Estimates for ideal, clean interfaces

Q: What does ML-estimated r2SCAN+rVV10 give for the hexagonal SrAg5 (0001)/tetragonal MoSi2 (101) interface?
A: The W_sep is 2.34 J m⁻².

Q: What does ML-estimated r2SCAN+rVV10 give for the orthorhombic Na2PtO2 (010)/cubic Mg2Ge (110) interface?
A: The W_sep is 1.21 J m⁻².

Task: estimate the ML-estimated r2SCAN+rVV10 result for the AlB2-type YbSi2 (11-21)/cubic Si (111) interface (remark: this method failed a lab check: work of separation).
Answer: W_sep 2.32 J m⁻²

Task: estimate the ML-estimated r2SCAN+rVV10 result for P6/mmm HfB2(0001) on Pm-3m ScRh3(111).
Answer: W_sep 5.33 J m⁻²

Task: estimate the ML-estimated r2SCAN+rVV10 result for the hexagonal Zr (0001)/α-BiTaO4 (010) interface (remark: this method failed a lab check: work of separation).
Answer: W_sep 2.18 J m⁻²

Q: What does ML-estimated r2SCAN+rVV10 give for I4/mcm Ta2Si(101) on C2/m Ga2O3(100) (remark: this method failed a lab check: work of separation)?
A: The W_sep is 1.48 J m⁻².

Q: What does ML-estimated r2SCAN+rVV10 give for the hexagonal WC (10-11)/orthorhombic FeB (110) interface?
A: The W_sep is 4.18 J m⁻².

Task: estimate the ML-estimated r2SCAN+rVV10 result for Pm-3m TmAu(100) on Fd-3m LaRh2(100).
Answer: W_sep 3.24 J m⁻²